BaCo2N2 (space group I4/mmm, #139), (105) face; ML-r²SCAN; surface energy 0.83 J/m²
Sr2SnO4 (strontium orthostannate) (space group I4/mmm, #139); ML-r²SCAN; hole mass 1.95 m_e